Estimates from a network trained on simulations for possibly hypothetical materials (not calculations):

* Sb0.5Te0.4As0.1 glass: ML-r2SCAN+rVV10 (remark: a learned potential made the glass) ΔEf 0.06 eV/atom
* Hf0.8Sr0.2OxNy glass (N/(N+O) = 0.41): ML-r2SCAN+rVV10 (remark: a learned potential made the glass) ΔEf -2.81 eV/atom
* amorphous Si64P36 oxynitride with 33% N: ML-r2SCAN+rVV10 (remark: a learned potential made the glass) ΔEf -2.07 eV/atom
* amorphous W69Y31 oxide: ML-r2SCAN+rVV10 (remark: a learned potential made the glass) ΔEf -2.67 eV/atom
* W0.6Si0.29Al0.11O2.545 glass: ML-r2SCAN+rVV10 (remark: a learned potential made the glass) ΔEf -2.46 eV/atom
* amorphous La62Mo25Al13 oxynitride with 50% N: ML-r2SCAN+rVV10 (remark: a learned potential made the glass) ΔEf -2.40 eV/atom
* Al0.63Si0.19Ge0.18O1.685 glass: ML-r2SCAN+rVV10 (remark: a learned potential made the glass) ΔEf -2.84 eV/atom
* Si0.52La0.37Ti0.11OxNy glass (N/(N+O) = 0.2): ML-r2SCAN+rVV10 (remark: a learned potential made the glass) ΔEf -2.95 eV/atom